crystal, functional, remark, hole barrier from the first layer into the second [eV]
"InxAl1−xAs (x = 0.3125)/In0.25Al0.125Ga0.625As heterojunction, pseudomorphic on GaSb(110)", ML-HSE06 + spin-orbit coupling, this method failed a lab check, -0.28
InP/In0.9375Al0.0625As0.1875P0.8125 on GaAs(001), ML-HSE06 + spin-orbit coupling, this method failed a lab check, -0.09
"Si1−xGex (x = 0.90625)/InxGa1−xAs (x = 0.0625) heterojunction, pseudomorphic on GaAs(110)", ML-HSE06 + spin-orbit coupling, this method failed a lab check, 0.50
"In0.5Ga0.5As0.5P0.5/AlxGa1−xAs (x = 0.625) heterojunction, pseudomorphic on GaAs(001)", ML-HSE06 + spin-orbit coupling, this method failed a lab check, 0.23
"InxAl1−xAs (x = 0.625)/MgSe1−xTex (x = 0.125) heterojunction, pseudomorphic on Zn0.25Cd0.75Se(001)", ML-HSE06 + spin-orbit coupling, this method failed a lab check, 1.27
"InxAl1−xP (x = 0.875)/InP1−xSbx (x = 0.3125) heterojunction, pseudomorphic on InP(110)", ML-HSE06 + spin-orbit coupling, this method failed a lab check, -0.81
"Si1−xGex (x = 0.90625)/Si1−xGex (x = 0.0625) heterojunction, pseudomorphic on Si(110)", ML-HSE06 + spin-orbit coupling, this method failed a lab check, 0.92
"GaP1−xSbx (x = 0.75)/In0.75Ga0.25As0.375P0.625 heterojunction, pseudomorphic on InP(001)", ML-HSE06 + spin-orbit coupling, this method failed a lab check, 0.75
"In0.0625Ga0.9375P0.9375Sb0.0625/GaAs heterojunction, pseudomorphic on GaAs(001)", ML-HSE06 + spin-orbit coupling, this method failed a lab check, -0.17
"CdxZn1−xO (x = 0.125)/GaN heterojunction, pseudomorphic on ZnO(10−10)", ML-HSE06 + spin-orbit coupling, this method failed a lab check, 0.07
"ZnxCd1−xS (x = 0.6875)/In0.1875Ga0.8125As0.9375P0.0625 heterojunction, pseudomorphic on GaAs(001)", ML-HSE06 + spin-orbit coupling, this method failed a lab check, -1.46
"InxGa1−xAs (x = 0.1875)/GaAs1−xPx (x = 0.125) heterojunction, pseudomorphic on In0.5Al0.5As(001)", ML-HSE06 + spin-orbit coupling, this method failed a lab check, -0.04
"HgxCd1−xS (x = 0.625)/InP heterojunction, pseudomorphic on GaAs(110)", ML-HSE06 + spin-orbit coupling, this method failed a lab check, -0.40
"AlP/In0.25Al0.75As0.8125Sb0.1875 heterojunction, pseudomorphic on GaAs(001)", ML-HSE06 + spin-orbit coupling, this method failed a lab check, -0.97
"Al0.3125Ga0.6875As0.4375P0.5625/InxAl1−xP (x = 0.5625) heterojunction, pseudomorphic on Si(001)", ML-HSE06 + spin-orbit coupling, this method failed a lab check, 0.20
"In0.6875Al0.3125As0.75P0.25/MgS1−xSex (x = 0.125) heterojunction, pseudomorphic on GaAs(110)", ML-HSE06 + spin-orbit coupling, this method failed a lab check, 2.42
"InxGa1−xAs (x = 0.6875)/AlSb heterojunction, pseudomorphic on InP(001)", ML-HSE06 + spin-orbit coupling, this method failed a lab check, -0.41
"AlAs1−xSbx (x = 0.9375)/AlxGa1−xSb (x = 0.5) heterojunction, pseudomorphic on GaSb(110)", ML-HSE06 + spin-orbit coupling, this method failed a lab check, -0.26
"AlxGa1−xSb (x = 0.6875)/InxAl1−xP (x = 0.875) heterojunction, pseudomorphic on In0.625Ga0.375P(001)", ML-HSE06 + spin-orbit coupling, this method failed a lab check, 1.24
GaN/In0.0625Al0.4375Ga0.5N on GaN(10−10), ML-HSE06 + spin-orbit coupling, this method failed a lab check, 0.21
"AlAs1−xSbx (x = 0.125)/AlxGa1−xSb (x = 0.125) heterojunction, pseudomorphic on GaAs(001)", ML-HSE06 + spin-orbit coupling, this method failed a lab check, -1.39
Hg0.375Cd0.625S/InAs0.25P0.75 on InP(110), ML-HSE06 + spin-orbit coupling, this method failed a lab check, -0.73
"AlxGa1−xAs (x = 0.0625)/In0.125Al0.875P0.5625Sb0.4375 heterojunction, pseudomorphic on AlAs0.5625P0.4375(001)", ML-HSE06 + spin-orbit coupling, this method failed a lab check, -0.16
"GaSb/InAs1−xSbx (x = 0.125) heterojunction, pseudomorphic on InP(001)", ML-HSE06 + spin-orbit coupling, this method failed a lab check, 0.51